These notes report only estimates from a machine-learned model of what the named methods would give, not calculations or measurements. Some random noise has been added.

Applied to a film of TiN(001) on CoSi(001) (FeSi type) with P at 13.1 atoms per nm² at the interface (remark: not checked against measurements), ML-r2SCAN gives the relaxed adhesion energy (work per area to split the interface, minimized over which surface keeps the impurity) as 1.0 J m-2.
Here the dopant segregation energy (positive if the dopant prefers the semiconductor interior to every interface site) for substitutional B at the Si(111) face beneath a layer of VIr (relaxed from COD 2310206) (remark: an idealized interface) is given by ML-r2SCAN as -1.51 eV.
The table lists the ML-HSE06 binding energy (positive if they attract) (between neutral defects) for Al on Ge's site next to Na on Ge's site in zinc-blende SiGe (F-43m, an ordered alloy) as 0.6 eV.
The ML-HSE06 prediction for the Eb for neutral pair from neutral constituents (energy cost of separating the pair) of a pair made of a manganese atom occupying a strontium lattice site and a bismuth atom occupying an oxygen lattice site in tetragonal SrTiO3 (I4/mcm) is about 5.8 eV.
For a vacancy of Si next to Ba on Si's site in beta-Si3N4 (P63/m), we find the ML-HSE06 binding energy (positive if they attract) (between neutral defects) to be 3.51 eV.
